Estimates for ideal, clean interfaces

When the interface between Ce(001) and LaAlO3(10−10) is calculated with surrogate r²SCAN+rVV10 (remark: this method failed a lab check: a work of adhesion's change between two substrates), the work of separation is 1.55 J/m². We ran surrogate r²SCAN+rVV10 on HfO2(010) [Pbca] with a K2S(110) overlayer and found that its work of separation is 0.87 J/m². We ran surrogate r²SCAN+rVV10 on CaCN2(01-12) with a ZnSiN2(010) overlayer and found that its work of separation is 1.28 J/m². When CaCd2Sb2(0001) with an YB12(111) overlayer is calculated with surrogate r²SCAN+rVV10 (remark: this method failed a lab check: work of separation), the work of separation is 1.27 J/m². We ran surrogate r²SCAN+rVV10 on RbSmSe2(10-14) with a TaN(11-20) [P-62m] overlayer (remark: this method failed a lab check: work of separation) and found that its work of separation is 0.75 J/m². We ran surrogate r²SCAN+rVV10 on Ir(110) with a CrB(010) overlayer and found that its work of separation is 5.39 J/m². When Cs2O(0001) with a CaSO4(001) overlayer is calculated with surrogate r²SCAN+rVV10, the work of separation is 0.31 J/m². We ran surrogate r²SCAN+rVV10 on Fm-3m DyH2(110) on I41/a BaWO4(101) (remark: this method failed a lab check: work of separation) and found that its work of separation is 0.82 J/m².